Estimated by a model fitted to DFT

Calculations on a ZnTe (110) (F-43m)/FeSe<sub>2</sub> (101) (Pnnm) stack with ML-estimated r²SCAN+rVV10 yield a work of separation of 0.3 J/m².
Calculations on a TiN (100) (Fm-3m)/ZnIn<sub>2</sub>Te<sub>4</sub> (100) (I-4) stack with ML-estimated r²SCAN+rVV10 (remark: this method failed a lab check: work of separation) yield a work of separation of 0.6 J/m².
With ML-estimated r²SCAN+rVV10, we obtain for a W (110) (Im-3m)/Al<sub>6</sub>Ge<sub>5</sub> (10-11) (R-3c) stack (remark: this method failed a lab check: work of separation) a work of separation of 3.4 J/m².
Calculations on Cmcm InBr(010) on Pnna GeAsSe(001) with ML-estimated r²SCAN+rVV10 yield a work of separation of 0.3 J/m².
With ML-estimated r²SCAN+rVV10, we obtain for Ag(001) on GeO2(110) (rutile structure) (remark: this method failed a lab check: a work of adhesion's change between two substrates) a work of separation of 1.1 J/m².
With ML-estimated r²SCAN+rVV10, we obtain for a Zr (10-10) (P6<sub>3</sub>/mmc)/Ca<sub>2</sub>SiO<sub>4</sub> (110) (Pnma) stack (remark: this method failed a lab check: work of separation) a work of separation of 1.1 J/m².
Calculations on an Ag (100) (Fm-3m)/Ir<sub>3</sub>Ge<sub>7</sub> (100) (Im-3m) stack with ML-estimated r²SCAN+rVV10 yield a work of separation of 1.9 J/m².
With ML-estimated r²SCAN+rVV10, we obtain for a Tm (0001) (P6<sub>3</sub>/mmc)/Ru (0001) (P6<sub>3</sub>/mmc) stack a work of separation of 4.4 J/m².